Properties predicted by machine learning for real and hypothetical materials (not calculations)

Calculations on Ga3Nb4YCaO17 in Cc with ML-r²SCAN + spin-orbit coupling yield a r2SCAN+SOC band gap of 3.67 eV. Calculations on Tl3BSe3 in P21/m (at 300 K) with ML-r2SCAN yield a κL at 100 nm grain size of 0.342 W/mK.